These calculated values have been blurred a little, so none is exact.

The approximate hybrid DFT (HSE06) value of the (+/0) donor level above the valence band for N on P's site next to Sn on In's site in zinc-blende InP (F-43m) is 1.32 eV.
With approximate hybrid DFT (HSE06), the migration barrier for 3D percolation for interstitial molybdenum diffusion in anatase titania (q = +4) (remark: If the spin changes on the way, to 2 unpaired electrons, the barrier in r2SCAN could be as low as 1.45 eV; If the spin changes on the way, to 2 unpaired electrons, the barrier in HSE06 could be as low as 1.45 eV) is 1.8 eV.
Turning to a fluorine–gallium defect pair (FO–GaMg) in magnesia, the approximate hybrid DFT (HSE06) association energy (energy cost of separating the pair) for neutral pair from neutral constituents amounts to 2.21 eV.
The approximate hybrid DFT (HSE06) migration barrier for 3D percolation for interstitial argon diffusion in ordered zincblende Si₀.₅Ge₀.₅ (q = 0) is about 1.72 eV.
When interstitial argon diffusion in ordered ferroelectric Hf₀.₅Zr₀.₅O₂ (q = 0) (remark: r2SCAN's barrier changed by -0.35 eV from the smaller supercell to the larger, so it may not be converged in the cell's size) is treated with approximate DFT (r2SCAN), the energy barrier for migration along [0 0 1] is about 2.23 eV.
With exchange and correlation described by approximate r2SCAN with HSE06 band edges, the hole barrier height for crystalline MoWC2 on amorphous ZrO2 with 2 O/nm² between them (remark: a learned potential made the glass; doubtful) is about 3.8 eV.
Question: For a germanium–yttrium defect pair (GeAl–YAl) in α-aluminum oxide, what is the association energy (energy cost of separating the pair) for neutral pair from neutral constituents in approximate hybrid DFT (HSE06)? Answer: about -0.13 eV.
Density functional theory with approximate hybrid DFT (HSE06) puts the association energy (energy cost of separating the pair) for (C(N)–C(N))²⁻ formed from C(N)⁻ + C(N)⁻ for C on N's site next to C on N's site in Si2N2O (Cmc21) at -0.8 eV.
Approximate DFT (r2SCAN) puts the migration barrier for 3D percolation for interstitial silver diffusion in cuprite copper(I) oxide (q = +1) (remark: The lowest form's or the saddle's largest moves, in the smaller cell and then in HSE06, add up to over 0.8 Å, so HSE06's value is less sure) at about 0.3 eV.
[approximate hybrid DFT (HSE06)] The association energy (energy cost of separating the pair) for Fermi level at the conduction band minimum for a tellurium–zinc defect pair (TeSb–ZnGa) in gallium antimonide is 0.77 eV.
Using approximate r2SCAN+rVV10 with HSE06 band edges, we find that the valence-band edge of Ge₂ON₂ above that of BaSiN₂ for Cmc21 Ge2ON2(110) on Cmce BaSiN2(010) is -3.6 eV.
If approximate DFT (r2SCAN) is used for interstitial gallium diffusion in bixbyite scandia (q = +3), the resulting migration barrier for 3D percolation is about 1.66 eV.
